ML-r²SCAN+rVV10 gives monoclinic SiBiP in #11 an elastic constant C12 of 21 GPa.

ML-r²SCAN predicts that trigonal ordered Ba1.5Ca1.5Sc2ZnAg3 in #156 has a root mean square (RMS) electron velocity on the Fermi surface of 2.4 ×10⁵ m/s.

ML-r²SCAN predicts that orthorhombic Zr3NiGe2 in #62 has a L* (CIELAB colour) of 75.

ML-r²SCAN predicts that rhombohedral FeNi4InTe2 in #160 has a saturation magnetisation μ_0M_s of 0.01 T.